Estimates for ideal, clean interfaces

* Pm-3m TmTl(111) on I4/mmm WSi2(110): estimated r2SCAN+rVV10 interfacial work of separation 2.66 J/m^2
* rock-salt CdO (100)/perovskite SrBiO$_3$ (10-1) stack: estimated r2SCAN+rVV10 interfacial work of separation 1.29 J/m^2
* P4/mmm FeNi(100) on F-43m ZnS(110): estimated r2SCAN+rVV10 (remark: this method failed a lab check: work of separation) interfacial work of separation 1.49 J/m^2
* rhombohedral KHoS$_2$ (10-14)/half-Heusler TaRuSb (110) stack: estimated r2SCAN+rVV10 interfacial work of separation 1.14 J/m^2
* fcc Ag (111)/orthorhombic CaH$_2$ (100) stack: estimated r2SCAN+rVV10 (remark: this method failed a lab check: work of separation) interfacial work of separation 1.02 J/m^2
* tetragonal VNi$_3$ (001)/hexagonal HfB$_2$ (10-11) stack: estimated r2SCAN+rVV10 interfacial work of separation 4.85 J/m^2
* cubic Rb$_2$S (111)/rhombohedral MoS$_2$ (0001) stack: estimated r2SCAN+rVV10 interfacial work of separation 0.26 J/m^2
* CsCl-type NdCd (110)/hexagonal NiSb (10-11) stack: estimated r2SCAN+rVV10 interfacial work of separation 2.61 J/m^2
* orthorhombic InPO$_4$ (011)/c-BN (100) stack: estimated r2SCAN+rVV10 interfacial work of separation 2.17 J/m^2
* cubic ZrC (100)/monoclinic SrBi$_2$O$_4$ (100) stack: estimated r2SCAN+rVV10 (remark: this method failed a lab check: work of separation) interfacial work of separation 0.55 J/m^2
* R-3m KDyS2(10-14) on I-42d MgGeAs2(001): estimated r2SCAN+rVV10 interfacial work of separation 0.79 J/m^2
* fcc Pb (111)/fcc Cu (111) stack: estimated r2SCAN+rVV10 interfacial work of separation 1.96 J/m^2
* Pnma PdSi(101) on Pm-3m LaSn3(100): estimated r2SCAN+rVV10 interfacial work of separation 1.98 J/m^2
* Im-3m Mo(100) on Fd-3m ScNi2(100): estimated r2SCAN+rVV10 interfacial work of separation 4.32 J/m^2
* AlB2-type YbSi$_2$ (10-11)/orthorhombic BiTi$_8$O$_7$ (010) stack: estimated r2SCAN+rVV10 interfacial work of separation 1.54 J/m^2
* hexagonal Be (0001)/cubic LuRh$_2$ (111) stack: estimated r2SCAN+rVV10 interfacial work of separation 4.36 J/m^2
* hexagonal LaCu$_2$ (0001)/orthorhombic TiSi (001) stack: estimated r2SCAN+rVV10 interfacial work of separation 2.85 J/m^2
* Fd-3m LiZn(111) on Fm-3m CoSi2(111): estimated r2SCAN+rVV10 interfacial work of separation 2 J/m^2
* Pm-3m FeNi3(111) on Fm-3m ThP(100): estimated r2SCAN+rVV10 interfacial work of separation 2.94 J/m^2
* tetragonal Zr$_2$Si (101)/tetragonal CdSiAs$_2$ (110) stack: estimated r2SCAN+rVV10 (remark: this method failed a lab check: work of separation) interfacial work of separation 2.39 J/m^2
* cubic V$_3$Sn (111)/cubic Li$_2$Te (111) stack: estimated r2SCAN+rVV10 (remark: this method failed a lab check: work of separation) interfacial work of separation 1.03 J/m^2
* TiSi$_2$ (021) (Cmcm)/cubic Cu$_3$VS$_4$ (110) stack: estimated r2SCAN+rVV10 (remark: this method failed a lab check: work of separation) interfacial work of separation 1.24 J/m^2
* cubic CoAl (110)/L-Mg$_2$NF (001) stack: estimated r2SCAN+rVV10 (remark: this method failed a lab check: work of separation) interfacial work of separation 1.37 J/m^2
* cubic BaMoO$_3$ (100)/tetragonal ZnGa$_2$Te$_4$ (001) stack: estimated r2SCAN+rVV10 (remark: this method failed a lab check: work of separation) interfacial work of separation 1.26 J/m^2